Within ML-DFT (r2SCAN), CeH₆Pd₂ (#119) is found to have a shear modulus G of 32 GPa.
Within ML-DFT (r2SCAN), a neutral C vacancy in tricobalt carbide (R-3c) (C-rich conditions) is found to have a formation energy of -0.2 eV.
the BiAl0.5Sc0.5O3/Ba0.5Pb0.5TiO3 heterojunction, (001) orientation, at the in-plane lattice constant of SrTiO3 was studied in an ML model of a dielectric-dependent hybrid+SOC (remark: this method failed a lab check), where its conduction band lineup (Ba$_{0.5}$Pb$_{0.5}$TiO$_3$ measured from BiAl$_{0.5}$Sc$_{0.5}$O$_3$) equals -0.7 eV.
Within ML-r2SCAN+rVV10 with HSE06 band edges, Se on Ga's site in SrGa2Se4 (Fddd) (in the growth that favours it most) (remark: further charges may be stable) is found to have a formation energy (E$_F$ = E$_g$/2) of 1.6 eV.
Within ML-r2SCAN+rVV10, Cd4Te2SeS (I-42m) (remark: without LO-TO splitting) is found to have a highest phonon wavenumber at q = 0 (without LO–TO splitting) of 255 1/cm.
Within ML-DFT (r2SCAN), a (0001)-oriented Au$_2$Ni$_3$Ba surface (P6/mmm) is found to have an E$_{vac}$ − E$_F$ of 3.3 eV.
Sc$_6$Ge$_2$CoTe$_3$ (C2/m) was studied in ML-DFT (r2SCAN), where its shear modulus G equals 43 GPa.
Within ML-DFT (r2SCAN), ZrPd$_2$ZnO$_6$ (P-1) is found to have an estimated electronic band gap of 0.6 eV.